Estimated by a model fitted to DFT

crystal  functional  remark  work of separation [J/m²]
Ni3C(01-12) [R-3c]/Au(110) [Fm-3m]  ML-estimated r2SCAN+rVV10  -  3.21
Pt(001) on SiO2(110) (rutile structure)  ML-estimated r2SCAN+rVV10  this method failed a lab check: a work of adhesion's change between two substrates  0.95
Ru(10-11) [P63/mmc]/LiF(100) [Fm-3m]  ML-estimated r2SCAN+rVV10  this method failed a lab check: work of separation  0.44
P4/nmm CaHCl(001) on P4/nmm CaHBr(001)  ML-estimated r2SCAN+rVV10  -  0.39
Ba(110) on top of zircon-structured YVO4(100)  ML-estimated r2SCAN+rVV10  this method failed a lab check: a work of adhesion's change between two substrates  1.23
AuSn(0001) [P63/mmc]/AgScO2(0001) [R-3m]  ML-estimated r2SCAN+rVV10  this method failed a lab check: work of separation  1.96
I-4 Ni3P(110) on R-3m KHoS2(10-14)  ML-estimated r2SCAN+rVV10  this method failed a lab check: work of separation  1.08
Ta(110) [Im-3m]/CaAg(001) [Cmcm]  ML-estimated r2SCAN+rVV10  -  2.18
CuSe2(010) [Pnnm]/Ag2BaS2(0001) [P-3m1]  ML-estimated r2SCAN+rVV10  this method failed a lab check: work of separation  0.56
HfN(100) [Fm-3m]/CaTe(100) [Fm-3m]  ML-estimated r2SCAN+rVV10  this method failed a lab check: work of separation  0.72
PtSi(101) [Pnma]/Cu2SiSe3(010) [Cc]  ML-estimated r2SCAN+rVV10  this method failed a lab check: work of separation  1.37
YNi2(110) [Fd-3m]/ZnWO4(010) [P2/c]  ML-estimated r2SCAN+rVV10  this method failed a lab check: work of separation  1.87
Mo3Si(111) [Pm-3n]/Rb2PtCl6(111) [Fm-3m]  ML-estimated r2SCAN+rVV10  this method failed a lab check: work of separation  1.64
P63/mmc Ti(0001) on P21/c Sr2B2O5(001)  ML-estimated r2SCAN+rVV10  this method failed a lab check: work of separation  1.42
Ba3MgNb2O9(01-11) [P-3m1]/ZrCl2(0001) [R3m]  ML-estimated r2SCAN+rVV10  -  0.37
HfGe2(010) [Cmcm]/PaAs2(001) [P4/nmm]  ML-estimated r2SCAN+rVV10  -  1.6